All values below are estimates from a machine-learned model of what the named method would give, not calculations or measurements. Some random noise has been added.

The estimated DFT (r2SCAN) result for the segregation energy (final minus initial energy as the dopant leaves the semiconductor interior for the best interface site) of the W interstitial at the boundary between Ge(111) and a film of Mo3Si (remark: an idealized interface) is -4.1 eV.
At the estimated DFT (r2SCAN) level, the dopant segregation energy (positive if the dopant prefers the semiconductor interior to every interface site) for Al at a site normally held by Si at the boundary between Si(001) and a film of ErAs (remark: an idealized interface) is about -1.5 eV.
In the case of the Cr_i defect in the interfacial region of YSb/Si(001) (remark: an idealized interface), the interface segregation energy (referenced to the dopant inside the semiconductor, negative if the best interface site attracts it) from estimated DFT (r2SCAN) is -1.3 eV.
[estimated DFT (r2SCAN)] The bulk-to-interface transfer energy (dopant energy at the best interface site minus that in the semiconductor) for a single Li interstitial placed at the TiAl2-on-Si(001) interface (remark: an idealized interface) is -0.6 eV.
Q: What is the estimated DFT (r2SCAN) solute segregation energy (energy with the dopant at its preferred interface site less that with it in the semiconductor) for a single N interstitial at the junction of Lu5Si3 (relaxed from COD 7222809) and Ge(001) (remark: an idealized interface)? A: -3.8 eV.
With exchange and correlation described by estimated DFT (r2SCAN), the interfacial dopant segregation energy for the Sb/Ge(001) interface with the Fe interstitial (remark: an idealized interface) is -1.8 eV.
For interstitial Mo at an interface site in the Mg2La/Si(111) stack (remark: an idealized interface), the segregation energy per dopant atom expected from estimated DFT (r2SCAN) is -1.44 eV.
This section concerns BaGe (relaxed from COD 2311050) on Si(111) with C at an interstitial site at the interface (remark: an idealized interface), whose best-site segregation energy in estimated DFT (r2SCAN) is -1.6 eV.
The estimated DFT (r2SCAN) data give the minimum segregation energy (interface minus semiconductor interior, at the most favourable site) for RuO2 on Si(110) with N at an interstitial site at the interface (remark: an idealized interface) as -2.3 eV.
Turning to an interstitial Ti atom sitting between the NiGa (CsCl type) film and the Si(111) surface (remark: an idealized interface), the estimated DFT (r2SCAN) energy of segregation (dopant at the optimal interface site minus dopant in the semiconductor) amounts to about -2.06 eV.
Density functional theory with estimated DFT (r2SCAN) puts the segregation energy for Mo at an interstitial site at the plane of contact between a-Mg0.8Al0.2O1.1 and Si(001) (remark: an idealized interface; a learned potential made the glass) at 0.2 eV.
Question: For Zn at an interstitial site at the plane of contact between PtSn (relaxed from COD 1539840) and Si(110) (remark: an idealized interface), what is the segregation energy (minimum dopant energy over interface sites minus its energy within the semiconductor) in estimated DFT (r2SCAN)? Answer: -1.95 eV.
For an interface between Ti2N and Si(001) containing a substitutional Ge atom (remark: an idealized interface), we find the estimated DFT (r2SCAN) best-site segregation energy (interface minus semiconductor interior) to be -0.05 eV.
Applied to the N-on-Ge substitution placed at the Zr5Si3-on-Ge(110) interface (remark: an idealized interface), estimated DFT (r2SCAN) gives the interface segregation energy (referenced to the dopant inside the semiconductor, negative if the best interface site attracts it) as -2.6 eV.
Entry for an extra vanadium atom between lattice sites where BaSi6 meets Si(001) (remark: an idealized interface): estimated DFT (r2SCAN) dopant segregation energy (best interface site relative to the semiconductor interior, negative if the interface is preferred) = -1.40 eV.
For one Au atom in an interstitial position where Pd meets SiGe(110) (remark: an idealized interface), the estimated DFT (r2SCAN) best-site segregation energy (interface minus semiconductor interior) is -3.3 eV.
In estimated DFT (r2SCAN), the bulk-to-interface segregation energy associated with the Ru interstitial at the interface of Si(111) with an overlayer of Pt2Ge (remark: an idealized interface) is -1.4 eV.
Using estimated DFT (r2SCAN), we find that the segregation energy (final minus initial energy as the dopant leaves the semiconductor interior for the best interface site) for a single Pd interstitial at the interface that SiGe(001) forms with a-Ti0.8B0.2O1.63N0.18 (remark: an idealized interface; a learned potential made the glass) is -1.0 eV.
